Surrogate-model predictions

alpha-Al2O3 (R-3c), substitutional B on the Al sublattice paired with Li in place of one Al atom by ML-estimated HSE06 -> binding energy (positive if they attract) (B_Al(0) + Li_Al(0) → B_Al–Li_Al(0)) 1.11 eV
polar orthorhombic HfO2, one Fe atom in an interstitial position as a nearest neighbour of N on the O sublattice by ML-HSE06 (remark: shallow levels aren't counted) -> transition level above valence band (-1/-3) 5.58 eV